Estimates only: a machine-learned model predicted what each named method would give, and no value below is a calculation or measurement. Some random noise has been added.

ML-estimated hybrid DFT (HSE06) puts the total cluster binding energy for a vacancy with one S and two As on neighbouring lattice sites in diamond-cubic germanium (Fd3̄m, No. 227) (remark: all defects neutral) at about 5.44 eV.
The ML-estimated hybrid DFT (HSE06) result for the binding energy (positive if they attract) (between neutral defects) of Zr on Ge's site next to interstitial W in diamond-cubic Ge (Fd-3m) is 1.74 eV.
Note on a defect pair of a substitutional iron dopant and zinc at an interstitial site in α-Ge: association energy (energy cost of separating the pair) for neutral defects with ML-estimated hybrid DFT (HSE06) is about 2.16 eV.
Evaluating the trap binding energy (last interstitial only, all species neutral, positive if trapped) for the tungsten interstitial held at the As2V cluster in diamond-cubic Ge (Fd-3m, #227) with ML-estimated hybrid DFT (HSE06) gives 3.1 eV.
Note on the complex formed by substitutional lithium and interstitial ruthenium in diamond cubic Si: binding energy of the complex (positive = bound) for neutral defects with ML-estimated hybrid DFT (HSE06) is 2.6 eV.
The ML-estimated hybrid DFT (HSE06) sequential binding energy (energy with which the preformed neutral cluster holds one further neutral interstitial) for the B_i defect added to the vacancy-centred Te4V cluster in Si-I is 0.87 eV.
The ML-estimated hybrid DFT (HSE06) number for the E_bind (energy released on pairing) for neutral defects of Ag on Ge's site next to interstitial Al in diamond-cubic Ge (Fd-3m) is 3.0 eV.
This section concerns the complex formed when one copper atom in an interstitial position joins the In4V complex in diamond cubic silicon (remark: all defects neutral), whose interstitial trapping energy in ML-estimated hybrid DFT (HSE06) is 1.4 eV.
For the cobalt interstitial held at the vacancy-dopant cluster N3V in diamond-cubic Ge (Fd-3m, #227), the trapping energy (energy released when the neutral cluster binds one more neutral interstitial) at the ML-estimated hybrid DFT (HSE06) level of theory is 1.7 eV.
For the binding energy for neutral pair from neutral constituents (positive = bound) of substitutional arsenic adjacent to substitutional antimony in diamond cubic silicon (Fd-3m, No. 227), ML-estimated hybrid DFT (HSE06) yields 0.1 eV.
If you need the binding energy of the complex for neutral pair from neutral constituents (positive = bound) for interstitial Cr next to interstitial Nb in zinc-blende SiGe (F-43m, an ordered alloy), ML-estimated hybrid DFT (HSE06) gives 0.5 eV.
Note that the ML-estimated hybrid DFT (HSE06) pair binding energy (positive = bound) for neutral pair from neutral constituents for a vacancy of Ge next to Br on Si's site in zinc-blende SiGe (F-43m, an ordered alloy) is about 2.5 eV.
Density functional theory with ML-estimated hybrid DFT (HSE06) puts the sequential binding energy (energy with which the preformed neutral cluster holds one further neutral interstitial) for the complex formed when interstitial fluorine joins a single Se2V defect in diamond-cubic Ge at about 1.7 eV.
With the ML-estimated hybrid DFT (HSE06) functional, the binding energy (positive if they attract) (between neutral defects) for the Cu–W complex ($\mathrm{Cu_{i}}$–$\mathrm{W_{Si}}$) in zincblende Si$_{0.5}$Ge$_{0.5}$ (alloy in an ordered configuration) works out to 1.6 eV.
Turning to a vacant site bordered by three B and one Be in substitutional positions in diamond cubic silicon (#227), the ML-estimated hybrid DFT (HSE06) full dissociation energy (cost of separating the cluster into a vacancy and individual dopants, all neutral) amounts to about 3.39 eV.
